formula  space group  case  functional  remark  result
MgPt2Sr  P4/mmm  -  ML-r²SCAN  -  Im ε_inter at ħω = 0.75 eV 24.2
Ta4InSn12  Im-3  -  ML-r²SCAN  -  cohesive energy 4.17 eV per atom
KSnSb  P6_3mc  -  ML-HSE06+D3  -  bandgap calculated with spin–orbit coupling (SOC) 0.58 eV
monoclinic Ba2MgSi2O7  -  F-on-O substitution, growth conditions giving the lowest defect formation energy  ML-r²SCAN with HSE06 band edges  further charges may be stable  charge-state -1 formation energy (EF at the VB maximum) 7.06 eV